compound & space group & theory & remark & result \\
\hline
GeInF$_{5}$ & C2/c & ML-r²SCAN+U & - & Pugh's ratio B/G 2.22 \\
Al$_{13}$Zn$_{6}$Ni$_{4}$Pd & P$\bar{3}$m1 & ML-r2SCAN & - & volume 14.7 Å³ per atom \\
MgCu$_{2}$(110) [Fd$\bar{3}$m]/La$_{2}$O$_{2}$S(0001) [P$\bar{3}$m1] stack, fit 2 & - & ML-r²SCAN+rVV10 with HSE06 band edges & this method failed a lab check & p-type SBH 3.02 eV \\
CaAg$_{2}$TiS$_{4}$ & I$\bar{4}$2m & ML-r2SCAN & - & C13 49 GPa \\
KCo$_{26}$Ni & P$\bar{3}$ & ML-r2SCAN & - & reflectivity at 550 nm 61.1 % \\
NbO/AlAs(001) & - & ML-r²SCAN with HSE06 band edges & this method failed a lab check & p-type SBH 0.96 eV \\
CsLuMgSe3 & Cmcm & ML-r²SCAN+rVV10 & - & energy separation between the two highest valence bands 0.005 eV \\
Ni$_{2}$Pd$_{5}$Pt & I4/mmm & ML-r2SCAN & - & imaginary part of the interband dielectric function at 5 eV 4.88 \\
Ba$_{3}$Ta$_{2}$MnAs$_{3}$Rh$_{4}$ & P3m1 & ML-r2SCAN & - & d ln μ/d ln V of the magnetic moment μ 0.45 \\
ScMg$_{5}$In$_{2}$ & Amm2 & ML-r2SCAN & - & unscreened Drude ħω_p 4.45 eV \\
SrAlPt$_{2}$ & P4/mmm & ML-r2SCAN & - & imaginary part of the interband dielectric function at 0.75 eV 25.7 \\
FrCu$_{4}$In$_{2}$ & R$\bar{3}$m & ML-r²SCAN+rVV10 & - & modulus of elasticity 40.1 GPa \\
ZnCuPt$_{3}$ & I4/mmm & ML-r2SCAN & - & minimum unscreened plasma energy over polarizations 5.03 eV \\
Sc4ZnCo2AuC2 & P4/mmm & ML-r2SCAN & - & C44 60.0 GPa \\
Li3VOS3 & Pnma & ML-r²SCAN + SOC & - & linear-in-k valence-band spin-splitting parameter 0.0000 eV Å \\
Rb$_{3}$ScF$_{6}$ & C2/m & ML-r²SCAN+U and HSE06 & - & largest ω$_{LO}$ among the polar modes 541 cm⁻¹ \\